Si0.15625Ge0.84375/Ge0.9375Sn0.0625 on GaAs(001)
functional: ML-HSE06 + SOC
remark: this method failed a lab check
conduction band offset of the second layer with respect to the first layer: -0.1 eV

InₓGa₁₋ₓAs (x = 0.4375)/AlₓGa₁₋ₓAs (x = 0.5625) heterostructure on GaAs₀.₀₆₂₅P₀.₉₃₇₅(001)
functional: ML-HSE06 + SOC
remark: this method failed a lab check
conduction band offset of the second layer with respect to the first layer: 0.3 eV